Approximate values from a learned model for real and hypothetical materials (not simulated directly).

We ran ML-r²SCAN+rVV10 on Pb(001) on N-ended Ta2N(11−21) (ε-Fe2N structure) (remark: this method failed a lab check) and found that its work of separation is 0.94 J/m². We ran ML-HSE on a V_S center in monoclinic Ba2GeS2Se2 (P2_1/m, no. 11) (remark: further charges may be stable) and found that its transition level above valence band (+1/0) is 0.75 eV. When (ZrO2)0.54(Bi2O3)0.241(Al2O3)0.219 glass is calculated with ML-r²SCAN (remark: a learned potential made the glass), the static dielectric constant is 20.4. When Rb and Cs on each other's sites in CsRb(N3)2 (I422) (charge: 0) is calculated with ML-r²SCAN, the energy to exchange two nearby atoms is 0.03 eV. We ran ML-r²SCAN on the interface between HfAl3 and GaAs(110) and found that its interface energy is 1.01 J/m². We ran ML-r²SCAN+rVV10 on the interface between Cd(0001) and TaB(101) (remark: this method failed a lab check) and found that its work of separation is 2.06 J/m². When Ag4CoGe2S7 (C2) is calculated with ML-r²SCAN (remark: without LO-TO splitting), the top optical phonon is 386 cm⁻¹. When the monoclinic CoP4(201) surface (P2_1/c, no. 14) is calculated with ML-r²SCAN, the surface energy is 1.03 J/m². We ran ML-r²SCAN on tetragonal Fe4Hf3La2Ge (I4/mmm, no. 139) (remark: without LO-TO splitting) and found that its top optical phonon is 245 cm⁻¹. We ran an ML model of the study of adsorption in HSE06 (starting from r²SCAN's structures) on the trigonal CuCo4C4(01-12) surface (P-3m1, no. 164) and found that its adsorption energy of O by HSE06 is 0.09 eV. When the interface between ScAl3 and InAlAs2(110) is calculated with ML-r²SCAN, the interface energy is 0.66 J/m². We ran ML-r²SCAN on TbNiZn2 (Cmcm) and found that its resistivity at 300 K is 28.5 μΩ cm. We ran ML-PBE0 on CsCaFeF6 (I4mm) (remark: without LO-TO splitting) and found that its top optical phonon is 557 cm⁻¹. We ran ML-r²SCAN+rVV10 on monoclinic Cs2GeOS2 (C2/m, no. 12) and found that its mean electron mass is 0.47 electron masses. We ran ML-r²SCAN on a dilute Mg dopant in hexagonal Zr (P6/mmm, no. 191) and found that its heat of solution from its element is 0.26 eV. When crystalline HfZrN2 on amorphous SiO2 is calculated with ML-r²SCAN (remark: a learned potential made the glass), the unrelaxed work of separation is 0.79 J/m². When a C_O center in trigonal AgAsTeO6 (P-31c, no. 163) is calculated with ML-r²SCAN with HSE06 band edges (remark: further charges may be stable), the transition level above valence band (0/-1) is 1.50 eV. We ran ML-HSE06+SOC on the Ga0.4375Al0.5625N/Ga0.625In0.375N interface, pseudomorphic on GaN(0001) (remark: this method failed a lab check) and found that its electron barrier from the first layer into the second is -1.57 eV. We ran ML-r²SCAN with HSE06 band edges on the interface between Pd2B and GaN(000-1) (remark: this method failed a lab check) and found that its electron barrier is 0.80 eV. When As diffusion via vacancies in monoclinic Ce3As2N2 (C2/m, no. 12) (ion charge: 3, path: the easiest) is calculated with ML-HSE06 on a learned potential's paths, the migration barrier is 1.06 eV. When a solid solution of tungsten in aluminum at a temperature of 900 K is calculated with ML-r²SCAN, the free energy of segregation to grain boundaries is -0.34 eV. When cubic ZnNa2Cl4 (Fd-3m, no. 227) is calculated with ML-r²SCAN, the mean electron mass is 0.45 electron masses. When triclinic C13H10BrN3O2 (P-1, no. 2) is calculated with ML-r²SCAN+rVV10, the shear modulus is 5.5 GPa. When the interface between CuAu(101) and Pd2Si(10−11) is calculated with ML-r²SCAN+rVV10 (remark: this method failed a lab check), the work of separation is 2.44 J/m².